| formula | symmetry | theory | resistivity times mean free path [×10⁻¹⁶ Ω m²] |
|---|---|---|---|
| Ti8Pt7O15 | Imm2 | ML-r2SCAN | 48.4 |